Compound	Symmetry	Method	Shear modulus [GPa]
GaCo4W3	P-4m2, no. 115	ML-r2SCAN	108